A fitted model's guesses for materials that may not exist (not simulated directly)

[ML-DFT-r2SCAN] Ga4Pd (I4/m, #87): ωp = 7.72 eV
[ML-DFT-r2SCAN] O4PdSc2(0 1 1) (P-1, #2): specific surface energy = 1.09 J/m2
[ML-DFT-r2SCAN] Mn3Zr on amorphous Al2O3 with 4.5 O/nm² between them (remark: a learned potential made the glass; this method failed a lab check): effective work function = 4.03 eV
[an ML model of a learned potential] amorphous Te47Se25Ge20Sb8: density ρ = 5.06 g/cm3
[ML-r2SCAN with HSE06 band edges] F-terminated diamond(110) contacted by Y2C (remark: this method failed a lab check): Ec − EF at the interface = 1.32 eV
[ML-DFT-r2SCAN] Co2Fe21PtSn7Ta14 (P3m1, #156): predicted band gap Eg = 0.00 eV
[ML-DFT-r2SCAN] C41HfTa38(1 1 1) (Fm-3m, #225): r2SCAN-calculated adsorption energy E_ads for CO = -2.10 eV
[an ML model of the study of adsorption in HSE06+D4 (starting from r2SCAN's structures)] RuZn3Zr2(11-20) (R-3m, #166): E_ads of OH (HSE06+D4) = -1.93 eV
[ML-r2SCAN and r2SCAN+rVV10] Al2As3P3Sr6 (P-3, #147): ε(0) = 14.2
[ML-r2SCAN with hybrid band edges] GaN covered by Ga2Zr2O7 (remark: a learned potential made the glass; this method failed a lab check): CBO (Ga2Zr2O7 relative to GaN) = 1.31 eV
[ML-DFT-r2SCAN] CdTe(001) contacted by LaCu2: interfacial energy = -1.09 J/m2
[ML-DFT-r2SCAN] Al2O3 with a crystalline Ag3Ta metal gate, with 7 interfacial O atoms per nm² (remark: a learned potential made the glass; this method failed a lab check): effective work function = 5.18 eV
[an ML model of a learned potential] amorphous Ga27Si12Se52Te9: density ρ = 4.18 g/cm3
[ML-DFT-r2SCAN] amorphous B2O3–La2O3–SiO2 (42.9 mol% B2O3, 25.2 mol% La2O3, 31.9 mol% SiO2) (remark: a learned potential made the glass): ε(0) = 10.0
[ML-DFT-HSE06] AuCs4Fe3H18V3 (Cm, #8): predicted band gap Eg = 2.08 eV
[ML-DFT-r2SCAN] Ca3SSe2(1 0 0) (Immm, #71): ionisation energy = 5.00 eV
[ML-DFT-r2SCAN] GaNi4SnTm2 (P4/nmm, #129): heat of formation = -0.52 eV/atom
[ML-r2SCAN+rVV10 with HSE06 band edges] NiAs-type RhTe(10-10)/brownmillerite Ca2Al2O5(110) interface, coincidence cell 2 (remark: this method failed a lab check): Ec − EF at the interface = 4.00 eV
[ML-r2SCAN+rVV10] Al4Ge13Sb2Se12Te10(0 0 1) (I-42m, #121), from the bulk band edges: ionisation energy = 4.88 eV
[ML-r2SCAN+rVV10] Sr74C26 glass (ρ = 2.414 g/cm³) (remark: a learned potential made the glass): E-modulus = 30.9 GPa
[ML-r2SCAN+rVV10] amorphous Si0.93Hf0.07O1.41N0.4 (remark: a learned potential made the glass): ΔE_form = -2.51 eV/atom
[ML-DFT-r2SCAN] MgV3 (P63/mmc, #194): heat of formation = 0.19 eV/atom
[ML-r2SCAN+rVV10 with HSE06 band edges] Ni(001)/antifluorite-type Li2O(111): Ec − EF at the interface = 4.33 eV
[ML-HSE06 + SOC] GaAs1−xSbx (x = 0.9375)/InP heterostructure on a (001) Hg0.4375Mg0.5625Se substrate (remark: this method failed a lab check): Ec(InP) - Ec(GaAs0.0625Sb0.9375) = -0.42 eV